Machine-learning estimates, not calculations

Q: What does surrogate HSE06 give for the nearest-neighbour pair of the H_i defect and Na at an interstitial site in Hf0.5Zr0.5O2 in hafnia's polar orthorhombic form, with Hf and Zr in alternate (001) planes (remark: shallow levels aren't counted)?
A: The energy of the +2/0 transition below the conduction band bottom is 1.82 eV.